Estimates, from a fitted model

# ML-estimated band gap energy [eV]; ML-estimated static permittivity; ML-estimated average atomic volume [Å^3]; ML-estimated melting point [K]; ML-estimated highest phonon frequency [cm-1]
MgFeMo3O8 1.05 14.0 10.90 1529 790
NaNb2.94Ta0.06Se2O12 3.53 30.2 14.13 1210 984
Zn0.2Ca0.8Cu2SiTe4 1.32 12.6 27.1 1072 371
P1.97Ge0.03Se3 2.27 9.9 25.9 622 450
KLaGe0.95Sb0.05S4 3.25 11.7 26.3 1265 424
K0.9Ag0.1NdSiS4 3.21 11.4 24.7 1317 543
CaRuBi3SbO10 1.43 34.2 13.69 1424 768
BaAg3Au7S6 1.44 14.7 21.7 985 341